Surrogate-model predictions

formula	space group	case	functional	pairing energy for neutral pair from neutral constituents (positive = bound) [eV]
α-quartz SiO2	P3221	Hf on Si's site next to S on O's site	ML-DFT-HSE06	0.08
4H-silicon carbide	-	Mg_Si-Mn_i complex	ML-estimated DFT-HSE06	4.07